A fitted model's guesses for possibly hypothetical materials (not calculations).

With ML-DFT (r2SCAN), we obtain for a neutral Sn vacancy in MgIn6Sn2 in P-3m1 (Sn-rich) an E_form of 0.3 eV.

With ML-DFT (r2SCAN), we obtain for a neutral O-site vacancy (V(O)) in CuW6O4 in R-3m (under oxygen-rich conditions) an E_form of 4.2 eV.

Calculations on a neutral As vacancy in Y2Ta9Bi15As in P4322 (As-rich) with ML-r²SCAN+rVV10 yield an E_form of 2.5 eV.

With ML-DFT (r2SCAN), we obtain for a neutral Hg-site vacancy (V(Hg)) in Hg3MoWO9 in R-3c (under mercury-rich conditions) an E_form of 3.1 eV.

Calculations on a neutral Ba-site vacancy (V(Ba)) in Ba6Pd3Zn in P21/m (under barium-rich conditions) with ML-DFT (r2SCAN) yield an E_form of 1.2 eV.

With ML-r²SCAN+rVV10, we obtain for a neutral Se-site vacancy (V(Se)) in CoMnSe3 in Pca21 (under selenium-rich conditions) an E_form of 1.6 eV.

Calculations on a neutral Te-site vacancy (V(Te)) in CoSbTe in Pmn21 (under tellurium-rich conditions) with ML-r²SCAN+rVV10 yield an E_form of 2.9 eV.

With ML-DFT (r2SCAN), we obtain for a neutral Fe-site vacancy (V(Fe)) in Sc2Cr3Fe2Rh in Cm (under iron-rich conditions) an E_form of 1.6 eV.

Calculations on a neutral La-site vacancy (V(La)) in La3TiBi5 in P3m1 (under lanthanum-rich conditions) with ML-r²SCAN+rVV10 yield an E_form of 4.2 eV.

Calculations on a neutral O-site vacancy (v(O)) in CaMg2V2O8 in Cmce (under oxygen-rich conditions) with ML-DFT (r2SCAN) yield an E_form of 5.4 eV.

Calculations on a neutral Ca-site vacancy (V(Ca)) in CaSb2Te4 in R3m (under calcium-rich conditions) with ML-DFT (r2SCAN) yield an E_form of 4.1 eV.

With ML-DFT (r2SCAN), we obtain for a neutral N-site vacancy (V(N)) in Zr13Mo3N16 in Pm-3m (under nitrogen-rich conditions) an E_form of 0.1 eV.

With ML-DFT (r2SCAN), we obtain for a neutral H-site vacancy (V(H)) in Ca2IrH5 in I4mm (under hydrogen-rich conditions) an E_form of 1.2 eV.

With ML-DFT (r2SCAN), we obtain for a neutral C-site vacancy (V(C)) in Hf3TaC4 in R-3m (under carbon-rich conditions) an E_form of 1.0 eV.

With ML-DFT (r2SCAN), we obtain for a neutral Ni-site vacancy (V(Ni)) in NiMgSn in F-43m (under nickel-rich conditions) an E_form of 0.7 eV.

With ML-DFT (r2SCAN), we obtain for a neutral O-site vacancy (V(O)) in Pr2PdSnO7 in Imma (under oxygen-rich conditions) an E_form of 2.3 eV.